ML estimates for known or invented materials (not calculations)

We ran ML-r2SCAN on dilute-limit P incorporation in platinum (Pt) and found that its ΔH_sol (elemental solute reference) is 0.37 eV.
When the (110) surface plane of Li₈Zn₁₆Ga₇AlO₃₂ (space group No. 8) is calculated with ML-r2SCAN, the surface energy γ is 1.13 J m-2.
We ran ML-r2SCAN on the (001) surface of YFe4B4 (space group P42/n) and found that its vacuum work function is 3.72 eV.
When CrCo₂Sn₃Ge₃S₁₆ (space group No. 100) is calculated with ML-TASK, the estimated band-gap energy is 0.91 eV.